README: all listed values are machine-learned estimates of what the stated method would give and should not be cited as calculations or measurements. Some random noise has been added.

The entry for an interstitial Ni atom trapped by the Se2V cluster in Si-I (remark: all defects neutral) records the ML-estimated HSE06 stepwise interstitial binding energy as 2.24 eV.
The table lists the ML-estimated HSE06 sequential binding energy (energy with which the preformed neutral cluster holds one further neutral interstitial) for interstitial Au trapped by the dopant-decorated vacancy SV in diamond cubic Si (Fd-3m) as 4.97 eV.
Note on the palladium–sulfur complex (PdSi–SSi) in zinc-blende SiGe (F$\bar{4}$3m, ordered alloy structure): binding energy (positive if they attract) (between neutral defects) with ML-estimated HSE06 is about 1.5 eV.
For reference, the ML-estimated HSE06 E_bind (neutral defects, positive means attraction) for B on Si's site next to Cr on Ge's site in zinc-blende SiGe (F-43m, an ordered alloy) is 0.44 eV.
We report the ML-estimated HSE06 binding energy for neutral pair from neutral constituents (energy cost of separating the pair) for a pair made of a Fe dopant on a Ge site and a Sr dopant on a Si site in zinc-blende Si$_{0.5}$Ge$_{0.5}$ (F-43m, #216, modeled as an ordered alloy) as about 1.83 eV.
Based on ML-estimated HSE06, the total binding energy for the In3NV cluster in α-Ge (remark: all defects neutral) is estimated at 4.70 eV.
The short answer is that the ML-estimated HSE06 E<sub>bind</sub> (energy cost of separating the pair) for neutral pair from neutral constituents for a pair made of a Co interstitial and a Zr interstitial in germanium is 1.20 eV.
For a system consisting of Li on Si's site next to interstitial Ta in zinc-blende SiGe (F-43m, an ordered alloy), the ML-estimated HSE06 pair binding energy (neutral pair from neutral constituents, positive if bound) is about 2.1 eV.
Based on ML-estimated HSE06, the E_b for neutral pair from neutral constituents (energy cost of separating the pair) for substitutional Ru next to Co at an interstitial site in silicon-I is estimated at 1.42 eV.
Within ML-estimated HSE06, the pairing energy for neutral defects (energy released on pairing) for Cr on Si's site next to Ta on Si's site in diamond cubic Si (Fd-3m) comes to 3.10 eV.
For the binding energy E_b (> 0 is attractive) for neutral defects of Hf on Ge's site next to Zr on Ge's site in zinc-blende SiGe (F-43m, an ordered alloy), ML-estimated HSE06 yields about 0.9 eV.
